Read every value below as a machine-learned estimate of what the stated method would give, not as a calculation or measurement. Some random noise has been added.

We consider an interstitial vanadium atom paired with a Li-for-Ge substitution in zinc-blende SiGe (ordered mixed crystal), for which the ML-estimated hybrid DFT (HSE06) binding energy (positive if they attract) (between neutral defects) is about 2.4 eV.
Note that the ML-estimated hybrid DFT (HSE06) binding energy (positive if they attract) (between neutral defects) for Ni on Ge's site next to interstitial H in diamond-cubic Ge (Fd-3m) is 1.7 eV.
The ML-estimated hybrid DFT (HSE06) functional places the binding energy (neutral pair from neutral constituents, energy released on pairing) for the Feᵢ–Ta_Ge center in zinc-blende SiGe (F4̄3m, an ordered alloy) at 1.1 eV.
If you need the stepwise interstitial binding energy for a vacant site bordered by three Te in substitutional positions in Si with the tantalum interstitial attached (remark: all defects neutral), ML-estimated hybrid DFT (HSE06) gives 1.3 eV.
ML-estimated hybrid DFT (HSE06) binding energy for neutral pair from neutral constituents (energy cost of separating the pair) for a pair made of palladium substituting for germanium and an interstitial tantalum atom in zinc blende SiGe (long-range-ordered alloy): 1.9 eV.
Property: interstitial trapping energy; system: the titanium interstitial added to a vacancy with three C on neighbouring lattice sites in Si-I (remark: all defects neutral); ML-estimated hybrid DFT (HSE06) value: about 4.85 eV.
Here the binding energy (positive if they attract) (between neutral defects) for the In_{Si}-Nb_{Si} associate in zinc-blende SiGe (modeled as an ordered alloy) is given by ML-estimated hybrid DFT (HSE06) as 1.11 eV.
In ML-estimated hybrid DFT (HSE06), the complex binding energy (neutral defects, > 0 is attractive) associated with the Cl–Cr complex (ClSi–CrSi) in diamond cubic Si is about 2.0 eV.
Checked the ML-estimated hybrid DFT (HSE06) total binding energy for a vacancy with three Mg and one S on neighbouring lattice sites in diamond cubic Si (Fd3̄m) (remark: all defects neutral) and got 6.7 eV.
Evaluating the association energy (neutral defects, positive = bound) for the tin–nitrogen complex (Sn_Ge–Nᵢ) in α-germanium with ML-estimated hybrid DFT (HSE06) gives 0.6 eV.
